A fitted model's guesses for materials that may not exist (not first-principles results)

With an ML model of a dielectric-dependent hybrid + spin-orbit coupling, we obtain for the silver niobate/PbTi$_{x}$Ge$_{1-x}$O$_{3}$ (x = 0.25) heterojunction on a (001) BaTiO$_{3}$ substrate (remark: this method failed a lab check) a valence band offset E$_{v}$(AgNbO$_{3}$) − E$_{v}$(PbTi$_{0.25}$Ge$_{0.75}$O$_{3}$) of -0.14 eV.
With ML-r²SCAN+rVV10 with HSE06 band edges, we obtain for P21/c La2SiO5(10-1) on Pnma Sr3GeO(100) a valence band offset E$_{v}$(La$_{2}$SiO$_{5}$) − E$_{v}$(Sr$_{3}$GeO) of -4.84 eV.